Properties predicted by machine learning for possibly hypothetical materials (not calculations)

1. Mo₅Ga₃ (space group #140), Ga–Mo antisite pair, charge: 0: ML-r2SCAN meta-GGA ΔE for site exchange of a nearby atom pair 1.84 eV
2. Mg₅Pd₃ (space group #189), Mg–Pd antisite pair, charge: 0: ML-r2SCAN meta-GGA ΔE for site exchange of a nearby atom pair 1.15 eV
3. ScCuSb (space group #160), Sb–Sc antisite pair, charge: 0: ML-r²SCAN+rVV10 ΔE for site exchange of a nearby atom pair 4.69 eV
4. MgPdSb (space group #216), Mg–Sb antisite pair, charge: 0: ML-r2SCAN meta-GGA ΔE for site exchange of a nearby atom pair 1.55 eV
5. Ca₂RhPd (space group #229), Pd–Rh antisite pair, charge: 0: ML-r2SCAN meta-GGA ΔE for site exchange of a nearby atom pair -0.10 eV
6. Cu₇Al (space group #225), Al–Cu antisite pair, charge: 0: ML-r2SCAN meta-GGA ΔE for site exchange of a nearby atom pair 0.02 eV
7. YBi₂MnO₆ (space group #1), Mn–Y antisite pair, charge: 0: ML-r2SCAN meta-GGA ΔE for site exchange of a nearby atom pair 0.71 eV
8. LaY2Au3 (space group P4/mmm), La and Y on each other's sites, charge: 0: ML-r2SCAN meta-GGA ΔE for site exchange of a nearby atom pair 0.03 eV
9. Ni₃Mg₇ (space group #229), Ni–Mg antisite pair, charge: 0: ML-r2SCAN meta-GGA ΔE for site exchange of a nearby atom pair 1.28 eV
10. LiYTe2 (space group P-3m1), Y and Li on each other's sites, charge: 0: ML-r2SCAN meta-GGA ΔE for site exchange of a nearby atom pair 1.09 eV
11. Sc4AuC2 (space group Cmcm), Sc and Au on each other's sites, charge: 0: ML-r2SCAN meta-GGA ΔE for site exchange of a nearby atom pair 3.02 eV
12. Mg11GaSe4S8 (space group P1), Mg and Ga on each other's sites, charge: 0: ML-r²SCAN+rVV10 ΔE for site exchange of a nearby atom pair -0.02 eV